Predictions of a model fitted to DFT for known or invented materials (not simulated directly):

| Crystal | Functional | Remark | Formation energy E_f [eV atom⁻¹] |
|---|---|---|---|
| amorphous Ge14As5Te44Se37 | ML-r2SCAN+D3 | a learned potential made the glass | 0.00 |
| amorphous As oxynitride with 40% N | ML-r2SCAN | a learned potential made the glass | -1.12 |
| amorphous silicon magnesium oxynitride (Si0.88Mg0.12O0.94N0.627) | ML-r2SCAN | a learned potential made the glass | -2.08 |
| a-Si0.73Ta0.21Sr0.06O2.04 | ML-r2SCAN | a learned potential made the glass | -2.95 |
| amorphous Si80Al13Y7 oxide | ML-r2SCAN | a learned potential made the glass | -2.99 |
| a-Si0.79Ta0.21O2.1 | ML-r2SCAN | a learned potential made the glass | -2.93 |
| a-Se0.69S0.19Al0.12 | ML-r2SCAN+D3 | a learned potential made the glass | -0.13 |
| amorphous Al70Si23La7 oxide | ML-r2SCAN | a learned potential made the glass | -3.13 |
| melt-quenched amorphous Y2O3–Al2O3–SiO2–Ta2O5 (32.2 mol% Y2O3, 30.5 mol% Al2O3, 30.5 mol% SiO2, 6.8 mol% Ta2O5) | ML-r2SCAN | a learned potential made the glass | -3.35 |
| amorphous Si81Ta11La8 oxide | ML-r2SCAN | a learned potential made the glass | -2.98 |
| a-Te0.46As0.27Ge0.16Sb0.11 | ML-r2SCAN+D3 | a learned potential made the glass | 0.08 |
| amorphous magnesium silicon oxynitride (Mg0.56Si0.44O1.12N0.213) | ML-r2SCAN | a learned potential made the glass | -2.60 |
| a-Se0.55Si0.24Te0.21 | ML-r2SCAN+D3 | a learned potential made the glass | -0.23 |
| amorphous As48Al45Ti7 oxide | ML-r2SCAN | a learned potential made the glass | -2.55 |
| amorphous silicon lanthanum magnesium oxynitride (Si0.46La0.41Mg0.13O0.939N0.484) | ML-r2SCAN | a learned potential made the glass | -2.61 |
| amorphous Ge8As10Se76Te6 | ML-r2SCAN+D3 | a learned potential made the glass | 0.00 |
| amorphous silicon yttrium oxynitride (Si0.68Y0.32O0.92N0.613) | ML-r2SCAN | a learned potential made the glass | -2.40 |
| amorphous As41Ge12Se47 | ML-r2SCAN+D3 | a learned potential made the glass | -0.04 |
| amorphous Se oxynitride with 16% N | ML-r2SCAN | a learned potential made the glass | -1.26 |
| a-Si0.38Y0.32Al0.3O1.69 | ML-r2SCAN | a learned potential made the glass | -3.28 |
| a-Se0.63Sb0.26Si0.06S0.05 | ML-r2SCAN+D3 | a learned potential made the glass | -0.18 |
| amorphous Al51Mg35Ta14 oxide | ML-r2SCAN | a learned potential made the glass | -3.02 |
| a-Si0.68La0.32O1.84 | ML-r2SCAN | a learned potential made the glass | -3.19 |
| amorphous La38Si31Al31 oxide | ML-r2SCAN | a learned potential made the glass | -3.34 |